Estimated by a model fitted to DFT

We ran ML-estimated HSE06 on vacancy-mediated Br diffusion in HfO2 (space group Pca21) (polar orthorhombic, on O's site, paired with a vacancy of O, charge +3) and found that its kinetic barrier to long-range diffusion is 1.82 eV.
When the +1 state of Mn on interstitial sites in Al2O3 (space group C2/m) (θ-phase) is calculated with estimated HSE06, the migration barrier is 0.34 eV.
We ran estimated r2SCAN on Y in interstitial configuration carrying total charge +3 in C (diamond-cubic) and found that its migration enthalpy is 2.73 eV.
We ran surrogate DFT-r2SCAN on interstitial vanadium diffusion in 4H-carborundum (space group P6$_3$mc) (q=+2) and found that its migration barrier is 3.09 eV.
We ran surrogate r2SCAN on vacancy-mediated Ca diffusion in Pt (space group Fm-3m) (fcc, on Pt's site, paired with a vacancy of Pt) and found that its kinetic barrier to long-range diffusion is 1.75 eV.
When Cr in interstitial configuration [+3] in BN (space group F-43m) (zinc-blende) is calculated with surrogate HSE06, the energy barrier for diffusion (excluding formation) is 2.57 eV.
When diffusing As interstitials in the +3 charge state in TiO2 (space group I41/amd) (anatase) is calculated with surrogate r2SCAN, the hopping barrier for long-range diffusion is 1.44 eV.
We ran surrogate r2SCAN on Au(i)^-1 in zinc-blende AlAs and found that its migration barrier is 0.71 eV.
When the 0 state of interstitial C in GeO2 (α-quartz) is calculated with ML-r2SCAN, the long-range migration barrier is 2.17 eV.
We ran ML-predicted r2SCAN on the +4 state of the Ti interstitial in ZnO (space group P63mc) (wurtzite) and found that its kinetic barrier to long-range diffusion is 1.42 eV.
We ran ML-predicted r2SCAN on Ta_int in the +2 charge state in zircon, ZrSiO4 and found that its kinetic barrier to long-range diffusion is 1.33 eV.
When Sn interstitial, q = +4 in Y3Al5O12 (space group Ia-3d) (garnet) is calculated with surrogate r2SCAN, the kinetic barrier to long-range diffusion is 1.68 eV.
We ran ML-estimated HSE06 on the 0 state of C_P–V_P pair in zinc-blende GaP and found that its migration barrier is 2.73 eV.
When S migration by the interstitial mechanism in SiO2 (space group P3221) (α-quartz, charge +2) is calculated with ML-r2SCAN, the kinetic barrier to long-range diffusion is 0.95 eV.
When the -1 state of As on the O site paired with a O vacancy in La2O3 (space group P-3m1) (hexagonal) is calculated with ML-r2SCAN, the long-range migration barrier is 2.86 eV.